# Learned estimates of DFT results for real and hypothetical materials (not simulated directly)

Formula, Theory, Remark, Electron barrier from the first layer into the second [eV]
La0.5Bi0.5InO3/PbSn0.5Ti0.5O3 on BiScO3(001), an ML model of a dielectric-dependent hybrid with spin–orbit coupling, this method failed a lab check, -0.72